Exercise 4. Use the fact that the ML-estimated highest phonon frequency of CdH4Cl2O2 is 2600 cm⁻¹.
Lab notebook, p. 12: K2NaIn0.96Ce0.04F6, ML-estimated highest phonon frequency = 531 cm-1
Tl$_2$Ru$_2$S$_5$ has an ML-estimated highest phonon frequency of 406 cm⁻¹.
The room-temperature ML-estimated highest phonon frequency of Hf$_9$Zr$_3$Sn$_3$GeC$_8$ comes to 588 wavenumbers.
The ML-estimated highest zone-center phonon frequency of K2CdSiO4 (Pca21) is on the order of 904 cm⁻¹.
CsAgB$_2$ possesses an ML-estimated highest zone-centre phonon frequency of 1500 cm⁻¹.
Near room temperature, the ML-estimated highest phonon frequency of ScNbFe$_2$O$_6$ is 790 cm-1.
Ge$_{0.5}$Pb$_{0.5}$O$_2$ is characterized by an ML-estimated highest zone-centre phonon frequency of 740 cm⁻¹.